Learned estimates of DFT results for real and hypothetical materials (not simulated directly)

Crystal	Space group	Method	Electron effective mass m* [m0]
orthorhombic strontium dysprosium indium sulfide Sr2DyInS5	Cmc2_1, no. 36	ML-r2SCAN meta-GGA	0.4
orthorhombic Hf2 O8 S1 Se1 Y4	Pbcm, no. 57	ML-r2SCAN meta-GGA	0.8
monoclinic Al1 Be2 Ge2 N5	P2_1, no. 4	ML-r2SCAN meta-GGA	0.3
tetragonal cesium nickel hydride Cs2NiH4	P4_2/mnm, no. 136	ML-r2SCAN meta-GGA	1.5
triclinic cesium sodium scandium hydride Cs2NaSc3H12	P-1, no. 2	ML-r2SCAN meta-GGA	1.9
trigonal Ac1 Mo1 O8 P2	P-3, no. 147	ML-r2SCAN+U	9
orthorhombic La4 O4 S3	Aea2, no. 41	ML-HSE06 with spin-orbit coupling where it matters, over all directions	0.5
tetragonal cadmium chromium sulfide Cd3Cr9S16	P-4m2, no. 115	ML-r2SCAN meta-GGA	0.8